amorphous S20Ge10Se70 by ML-r2SCAN with HSE06's shift (remark: a learned potential made the glass; this method failed a lab check) → estimated Tauc gap 1.73 eV
a-La46Ga40Te14 (at.%) by ML-r2SCAN with HSE06's shift (remark: a learned potential made the glass; this method failed a lab check) → estimated Tauc gap 2.04 eV
a-BaO–WO3–Ga2O3 (62.9 mol% BaO, 24.7 mol% WO3, 12.4 mol% Ga2O3) by ML-r2SCAN with HSE06's shift (remark: a learned potential made the glass; this method failed a lab check) → estimated Tauc gap 4.55 eV
a-Ta2O5–SiO2 (68.1 mol% Ta2O5, 31.9 mol% SiO2) by ML-r2SCAN with HSE06's shift (remark: a learned potential made the glass; this method failed a lab check) → estimated Tauc gap 4.80 eV
a-SnO2–B2O3–La2O3 (65.8 mol% SnO2, 21.5 mol% B2O3, 12.8 mol% La2O3) by ML-r2SCAN with HSE06's shift (remark: a learned potential made the glass; this method failed a lab check) → estimated Tauc gap 3.66 eV
a-SrO–SiO2–Al2O3 (64.9 mol% SrO, 30.4 mol% SiO2, 4.7 mol% Al2O3) by ML-r2SCAN with HSE06's shift (remark: a learned potential made the glass; this method failed a lab check) → estimated Tauc gap 5.22 eV
a-SiO2–Al2O3–P2O5 (84.4 mol% SiO2, 8.1 mol% Al2O3, 7.5 mol% P2O5) by ML-r2SCAN with HSE06's shift (remark: a learned potential made the glass; this method failed a lab check) → estimated Tauc gap 7.42 eV
amorphous Si59Ti41 oxynitride with 42% N by ML-r2SCAN with HSE06's shift (remark: a learned potential made the glass; this method failed a lab check) → estimated Tauc gap 3.41 eV
amorphous Si64Al21Ca15 oxide by ML-r2SCAN with HSE06's shift (remark: a learned potential made the glass; this method failed a lab check) → estimated Tauc gap 6.82 eV
a-La2O3–Y2O3 (89 mol% La2O3, 11 mol% Y2O3) by ML-r2SCAN with HSE06's shift (remark: a learned potential made the glass; this method failed a lab check) → estimated Tauc gap 4.89 eV
amorphous Ge26Ga22Te52 by ML-r2SCAN with HSE06's shift (remark: a learned potential made the glass; this method failed a lab check) → estimated Tauc gap 0.69 eV
a-Ge56Te7S37 (at.%) by ML-r2SCAN with HSE06's shift (remark: a learned potential made the glass; this method failed a lab check) → estimated Tauc gap 0.59 eV